* Si0.789N0.211:H glass (29 at.% H, mass density 2.297 g cm⁻³): ML-r2SCAN+rVV10 (remark: a learned potential made the glass) elastic modulus 102 GPa
* non-crystalline copper-cobalt-zirconium (68 at.% Cu, 18 at.% Co and 14 at.% Zr): ML-r²SCAN (remark: a learned potential made the glass) material density 8.52 g/cm^3
* SrSn0.5Ge0.5O3/LaAl0.5Y0.5O3 on PbZrO3(001): an ML model of a dielectric-dependent hybrid with spin–orbit coupling (remark: this method failed a lab check) valence band offset Ev(first layer) − Ev(second layer) -0.15 eV
* Ca3Co4Sb4 (P-62m): ML-r²SCAN bulk modulus 64 GPa
* orthorhombic Os1 Pt1 Sb2 Ta1 Y1 (Pmn21): ML-r²SCAN modulus of elasticity in shear 67 GPa
* Ag(001)–Y2O3(110) interface: ML-r2SCAN+rVV10 with HSE06 band edges ΦBn 2.64 eV
* monoclinic B2 O4 V1 (C2/c), vanadium–boron anti-site defect pair, charge: 0: ML-r²SCAN ΔE for site exchange of a nearby atom pair 3.63 eV
* P2/c InNbO4(110) on Ibam SiS2(100): ML-r2SCAN+rVV10 with HSE06 band edges valence band offset Ev(film) − Ev(substrate) -0.96 eV
* Pm-3m Ni3Si(100) on Pbcn V2C(110): ML-r2SCAN+rVV10 (remark: this method failed a lab check) ideal work of separation 5.65 J/m^2
* Sc2Zn2Sn (Cmmm): ML-r²SCAN bulk modulus 81 GPa
* R-3m NaInS2(10-14) on R-3m Sr2NI(10-11): ML-r2SCAN+rVV10 (remark: this method failed a lab check) ideal work of separation 0.43 J/m^2
* trigonal Al1 Ca4 Ge4 N9 (P3121): ML-HSE06 estimated electronic band gap 3.89 eV
* monolayer MoSi2N4 on Ta(110): ML-r2SCAN+rVV10 with HSE06 band edges (remark: this method failed a lab check) ΦBn 0.61 eV
* LaFeInSi2 (P3m1): ML-r²SCAN bulk modulus 78 GPa
* orthorhombic Ca1 O3 Zn2 (Cmcm): ML-r²SCAN formation energy from the elements -2.06 eV per atom
* monoclinic Bi1 Br5 Ca4 (C2/m): ML-HSE06 estimated electronic band gap 1.98 eV